Surrogate-model predictions for materials that may not exist (not calculations)

ML-HSE06 hybrid DFT run on Cd2CaN2 (P-3m1, no. 164), (10-11) surface plane, from the bulk band edges finished: ionization potential = 3.88 eV
ML-r2SCAN meta-GGA run on Yb2CuS2O14Te2 (P-1, no. 2), (001) surface plane, from the bulk band edges finished: ionization potential = 6.88 eV